Machine-learning estimates, not calculations

Crystal	Theory	Remark	Work of separation [J/m²]
Zr5Al3C(0001)/sodium phosphide (0001)	ML-predicted r2SCAN+rVV10	this method failed a lab check: work of separation	1.66
zirconium monotelluride (11-20)/HfRu(111)	ML-predicted r2SCAN+rVV10	-	3.09